compound, symmetry, functional, vibrational Helmholtz energy A_vib at 50 K [meV atom⁻¹]
Ni3ZrB, Pm-3m, ML-DFT (r2SCAN), 43.7
NaLaCo4P4, P4/mmm, ML-r2SCAN+rVV10, 44.8
Ra2CaSc2O6, I4/mmm, ML-DFT (r2SCAN), 51.7
AlAg4La, F-43m, ML-DFT (r2SCAN), 19.5
phosphorus triiodide, R-3, ML-r2SCAN+rVV10, 19.2
AgIrRhO4, Imma, ML-DFT (r2SCAN), 64.7
CaAgCuCl4, C2221, ML-DFT (r2SCAN), 24.7
Zn4CN4, Pnma, ML-DFT (r2SCAN), 78.6